Surrogate-model predictions

{"formula": "monoclinic hafnium dioxide", "sg": "P2₁/c", "case": "complex of barium substituting for hafnium and sodium in an interstitial position (Ba_Hf–Naᵢ)", "xc": "ML-predicted hybrid DFT (HSE06)", "association energy (energy cost of separating the pair) for neutral defects [eV]": 4.42}
{"formula": "hexagonal germanium oxide", "case": "complex of sulfur substituting for oxygen and tin substituting for germanium (SO–SnGe)", "xc": "surrogate hybrid DFT (HSE06)", "remark": "shallow levels aren't counted", "(3+/4+) level relative to the valence band maximum [eV]": 0.41}
{"formula": "low quartz (silicon dioxide)", "case": "complex of arsenic substituting for oxygen and carbon in an interstitial position (As_O–Cᵢ)", "xc": "estimated hybrid DFT (HSE06)", "association energy (energy cost of separating the pair) for As_O¹⁻ + Cᵢ⁰ ⇌ (As_O-Cᵢ)¹⁻ [eV]": 1.88}
{"formula": "3C-carborundum", "case": "complex of nitrogen substituting for silicon and phosphorus substituting for silicon (NSi–PSi)", "xc": "ML-predicted hybrid DFT (HSE06)", "association energy (energy cost of separating the pair) for EF at midgap [eV]": -0.36}
{"formula": "2H-tungsten(IV) selenide", "case": "complex of magnesium substituting for tungsten and hydrogen in an interstitial position (Mg_W–Hᵢ)", "xc": "ML-predicted hybrid DFT (HSE06)", "association energy (energy cost of separating the pair) for Mg_W²⁻ + Hᵢ¹⁺ ⇌ (Mg_W-Hᵢ)¹⁻ [eV]": 1.25}
{"formula": "corundum aluminium oxide", "sg": "R3̄c", "case": "interstitial manganese diffusion, +4 charge state", "xc": "ML-DFT (r2SCAN)", "migration barrier [eV]": 3.67}
{"formula": "zinc(II) oxide (ZnO)", "case": "complex of tellurium substituting for oxygen and titanium substituting for zinc (TeO–TiZn)", "xc": "ML-hybrid DFT (HSE06)", "association energy (energy cost of separating the pair) for neutral defects [eV]": 0.19}
{"formula": "cadmium(II) telluride (CdTe)", "case": "complex of antisite cadmium on the tellurium sublattice and iodine substituting for tellurium (CdTe–ITe)", "xc": "ML-hybrid DFT (HSE06)", "association energy (energy cost of separating the pair) for Cd_Te²⁺ + I_Te¹⁺ ⇌ (Cd_Te-I_Te)³⁺ [eV]": -0.4}
{"formula": "ZrO2", "sg": "P21/c", "case": "Si migration by the interstitial mechanism, monoclinic, charge +2", "xc": "ML-predicted hybrid DFT (HSE06)", "migration barrier [eV]": 2.67}
{"formula": "gallium(III) nitride (GaN)", "case": "complex of strontium substituting for gallium and fluorine in an interstitial position (Sr_Ga–Fᵢ)", "xc": "ML-predicted hybrid DFT (HSE06)", "remark": "shallow levels aren't counted", "(0/1+) level relative to the valence band maximum [eV]": 0.37}
{"formula": "monoclinic ordered Hf₀.₅Zr₀.₅O₂", "sg": "Pc", "case": "complex of bromine substituting for oxygen and carbon substituting for hafnium (BrO–CHf), ordered alloy", "xc": "estimated hybrid DFT (HSE06)", "association energy (energy cost of separating the pair) for neutral defects [eV]": 2.59}
{"formula": "germanium (Ge)", "case": "complex of substitutional palladium and substitutional zinc (PdGe–ZnGe)", "xc": "estimated hybrid DFT (HSE06)", "remark": "shallow levels aren't counted", "(2-/1-) level relative to the valence band maximum [eV]": 0.56}